Estimates for ideal, clean interfaces

crystal	method	remark	ideal work of separation [J/m^2]
ScVO4(101) (I4_1/amd) deposited on TlInTe2(110) (I4/mcm)	estimated r2SCAN+rVV10	-	0.56
WC(11-20) (P-6m2) deposited on Hf3Al3C5(0001) (P6_3/mmc)	estimated r2SCAN+rVV10	-	3.87
Ni(111) on BaWO4(001) (scheelite structure)	estimated r2SCAN+rVV10	this method failed a lab check: a work of adhesion's change between two substrates	0.74
ZrSi2(021) (Cmcm) deposited on SrIn2P2(10-10) (P6_3/mmc)	estimated r2SCAN+rVV10	this method failed a lab check: work of separation	0.78